1. InCTe (space group P-6m2): ML-r²SCAN daylight transmittance of a 10 nm film 53.3 %
2. tetragonal Ti5Mo4Cu (space group P4/mmm, tetragonal): ML-r²SCAN daylight transmittance of a 10 nm film 23.1 %
3. hexagonal PrRu3Ga2 (space group P6/mmm, hexagonal): ML-r²SCAN daylight transmittance of a 10 nm film 28.9 %
4. trigonal Ti20Nb4AlGaRh4 (space group P-3m1, trigonal): ML-r²SCAN daylight transmittance of a 10 nm film 19.1 %
5. cubic MoGa3 (space group Pm-3m, cubic): ML-r²SCAN daylight transmittance of a 10 nm film 27.9 %
6. orthorhombic GaNiTeSe (space group Pmna, orthorhombic): ML-r²SCAN+rVV10 daylight transmittance of a 10 nm film 51.8 %
7. Mg15Pt (space group P-6m2): ML-r²SCAN daylight transmittance of a 10 nm film 20.5 %
8. tetragonal Rh4AlGe (space group P4/mmm, tetragonal): ML-r²SCAN daylight transmittance of a 10 nm film 27.2 %
9. InAl5 (space group Cmmm): ML-r²SCAN daylight transmittance of a 10 nm film 7.71 %
10. tetragonal Ga15NiSn3B14 (space group P4mm, tetragonal): ML-r²SCAN daylight transmittance of a 10 nm film 16.5 %
11. V6P2Rh6Se8O (space group Pmm2): ML-r²SCAN daylight transmittance of a 10 nm film 26.2 %
12. hexagonal PdNiPtGa (space group P-6m2, hexagonal): ML-r²SCAN daylight transmittance of a 10 nm film 22.2 %
13. rhombohedral La4Al3Pd2Pt3 (space group R-3m, rhombohedral): ML-r²SCAN daylight transmittance of a 10 nm film 31.1 %
14. monoclinic Rh2Pd2Ga (space group C2/m, monoclinic): ML-r²SCAN daylight transmittance of a 10 nm film 16.9 %
15. tetragonal Sr2Au3GaAl4 (space group P-4m2, tetragonal): ML-r²SCAN daylight transmittance of a 10 nm film 28.9 %
16. NiSnAs (space group Pmn21): ML-r²SCAN daylight transmittance of a 10 nm film 13.9 %
17. monoclinic Zr3Cr9PdN4 (space group P2/m, monoclinic): ML-r²SCAN daylight transmittance of a 10 nm film 22.8 %
18. tetragonal CaTiCd2Ga (space group I-4m2, tetragonal): ML-r²SCAN daylight transmittance of a 10 nm film 28.0 %
19. monoclinic LaCu5Si (space group P2_1/m, monoclinic): ML-r²SCAN daylight transmittance of a 10 nm film 29.7 %
20. hexagonal YIr6Si4 (space group P-6m2, hexagonal): ML-r²SCAN daylight transmittance of a 10 nm film 23.4 %
21. tetragonal Sc2RhAu (space group P4/mmm, tetragonal): ML-r²SCAN daylight transmittance of a 10 nm film 54.6 %
22. orthorhombic Zr3InSi (space group Cmcm, orthorhombic): ML-r²SCAN daylight transmittance of a 10 nm film 27.3 %
23. monoclinic Ru5H2 (space group C2/c, monoclinic): ML-r²SCAN daylight transmittance of a 10 nm film 9.0 %
24. orthorhombic NbCuZnAl (space group Pmmm, orthorhombic): ML-r²SCAN daylight transmittance of a 10 nm film 33.5 %
25. SrHfAs2 (space group R-3m): ML-r²SCAN daylight transmittance of a 10 nm film 41.1 %
26. tetragonal Ti3Be2Ru (space group P4/mmm, tetragonal): ML-r²SCAN daylight transmittance of a 10 nm film 18.0 %
27. Y4Ga2AgB (space group P4mm): ML-r²SCAN daylight transmittance of a 10 nm film 25.9 %
28. FeNi2O2 (space group I4/mmm): ML-r²SCAN daylight transmittance of a 10 nm film 38.4 %
29. MgZn4InCuSb4 (space group R3): ML-r²SCAN daylight transmittance of a 10 nm film 15.5 %
30. tetragonal CaCu2Al2 (space group P4/nmm, tetragonal): ML-r²SCAN daylight transmittance of a 10 nm film 34.5 %
31. tetragonal Ca2RuAsC (space group P4/mmm, tetragonal): ML-r²SCAN daylight transmittance of a 10 nm film 44.0 %
32. La2Al7 (space group P-3m1): ML-r²SCAN daylight transmittance of a 10 nm film 15.3 %